# Learned estimates of DFT results for real and hypothetical materials

Formula	Space group	Method	Remark	Result
HfZr5Ir6	C2/m	ML-r²SCAN	-	plasma frequency 3.95 eV
cobalt-iron-boron glass (61 at.% Co, 25 at.% Fe and 14 at.% B)	-	ML-r²SCAN	a learned potential made the glass; the modulus is about 15% above a fully relaxed glass's	Young's modulus 167 GPa
SrAgP	P-6m2	ML-r²SCAN	-	plasma frequency 1.07 eV
Ir(001) on CaWO4(112) (scheelite structure)	-	ML-r2SCAN+rVV10 with HSE06 band edges	-	electron barrier 1.94 eV